Within ML-DFT (r2SCAN), Fe2MoO6 (R3m) is found to have a mean κ_lat at 300 K with no phonon–isotope scattering (r2SCAN phonon BTE) of 3.15 W/m·K.

O-doped Ti at 850 K was studied in ML-DFT (r2SCAN), where its segregation free energy at grain boundaries (ΔF_seg) equals -0.07 eV.

The (10-10) surface of Sr3ScSbTeS3 (P-3) was studied in ML-r2SCAN+rVV10, where its ionization potential equals 3.39 eV.

Sc2Ga3 (Fdd2) was studied in ML-r2SCAN+rVV10, where its bulk elastic modulus equals 90 GPa.